Estimated by a model fitted to DFT

Formula & Case & Functional & Migration barrier [eV] \\
\hline
monoclinic HfO$_2$ & interstitial Si diffusion, net charge 0 & surrogate r²SCAN & 2.43 \\
GaAs & diffusion of Ga-site Re via Ga vacancies, doubly negative & surrogate r²SCAN & 2.23 \\
zircon-type HfSiO$_4$ & diffusion of O-site P via O vacancies, singly positive & ML-r²SCAN & 2.41 \\
ZnSe & diffusion of Zn-site Fe via Zn vacancies, net charge 0 & surrogate r²SCAN & 1.41 \\